titanium scandium nitride Ti$_6$Sc$_2$N (P4/mmm), (1 1 2) surface by ML-r2SCAN => E$_{vac}$ − E$_F$ 3.95 eV